Properties predicted by machine learning for real and hypothetical materials

- SrZnF₄ (space group No. 88): ML-PBE0 estimated least direct gap 8.58 eV
- Ca4YAu (space group F-43m): ML-DFT (r2SCAN) universal anisotropy index 0.37
- Ti₁₆Ni₂₁As₃₂Pd₃ (space group No. 10): ML-r2SCAN+rVV10 width of hyperbolic range 0.000 eV
- C₁₀H₇N₃O₅Zn (space group No. 9): ML-r2SCAN+rVV10 shifted to the HSE06 gap onset of direct absorption at 10 per μm 4.83 eV